These calculated values have been blurred a little, so none is exact.

Here the (-1/-2) double acceptor level above the valence band for the Cl_O–Si_Al pair in alpha-alumina (R3̄c) (remark: Cl_O–Si_Al(-2) has rearranged away from the named sites; the host may rearrange around Cl_O–Si_Al(-2)) is given by approximate HSE06 as about 7.9 eV.
Evaluating the change in electron Schottky barrier height for substitutional B on Si site 2 of plane 2, with 4 Si nearest neighbors, in sample 3 of an amorphous Ni₀.₅₀Si₀.₅₀ contact to Si with approximate HSE06 (Ansatz, unrelaxed, k points: 2) gives 0.4 eV.
With the approximate r2SCAN functional, the (0/-1) acceptor level above the valence band for the point defect Mg_In in cubic indium oxide works out to 0.77 eV.
Note that the approximate HSE06 + spin-orbit coupling CBO (Hg₀.₅₆₂₅Cd₀.₄₃₇₅Te relative to Hg₀.₁₈₇₅Cd₀.₈₁₂₅Se₀.₀₆₂₅Te₀.₉₃₇₅) for Hg0.1875Cd0.8125Se0.0625Te0.9375/Hg0.5625Cd0.4375Te on CdTe(110) is -0.20 eV.
Next is a TaSe₂ contact to monolayer PtSe₂, where approximate r2SCAN+rVV10 puts the unrelaxed work of separation W_sep at about 0.49 J/m^2.
The short answer is that the approximate r2SCAN+rVV10 with HSE06 band edges CBO (HfSeS relative to Mo₀.₇₅W₀.₂₅S₂) for a HfSeS/W₀.₂₅Mo₀.₇₅S₂ van der Waals heterostructure is -1.14 eV.
The predicted energy change on segregation from the bulk for substitutional S on Si site 2 of plane 3, with 4 Si nearest neighbors, in sample 21 of an amorphous Ti₀.₅₀Si₀.₅₀ contact to Si, using approximate r2SCAN (VASP, relaxed, k points: 4), is -1.62 eV.
System: the Mg_Ga–Mg_Ga pair in zinc-blende gallium arsenide; functional: approximate HSE06; pair binding energy for neutral defects (energy cost of separating the pair): -0.38 eV.
With exchange and correlation described by approximate r2SCAN, the unrelaxed work of separation for Y₃Al on SiO₂ (remark: a learned potential made the glass) is about 3.60 J/m^2.
